Ca4N2BrF [P-1]
functional: ML-r2SCAN
formation energy: -1.90 eV/atom

Sn4PuS5 [#139]
functional: ML-r2SCAN
formation energy: -0.78 eV/atom

C14H18CuN4O14 [#2]
functional: ML-r2SCAN
formation energy: -0.61 eV/atom

Pa2Si2O9 [#158]
functional: ML-r2SCAN
formation energy: -3.37 eV/atom

Eu2YbTaO6 [C2/m]
functional: ML-r2SCAN
formation energy: -3.39 eV/atom

Mo2MnO4 [#88]
functional: ML-r2SCAN
formation energy: -1.88 eV/atom

SrBi4Ge2 [#65]
functional: ML-r2SCAN
formation energy: -0.12 eV/atom

BaIrSi2 [#187]
functional: ML-r2SCAN
formation energy: -0.68 eV/atom

K2ZnGeSe4 [I-42m]
functional: ML-r2SCAN
formation energy: -0.97 eV/atom

LaHg2Bi [#123]
functional: ML-r²SCAN+rVV10
formation energy: -0.59 eV/atom

Li3Ga28NiBi8 [#99]
functional: ML-r2SCAN
formation energy: -0.02 eV/atom

Na2CdSiSe3S [#8]
functional: ML-r²SCANh
formation energy: -1.00 eV/atom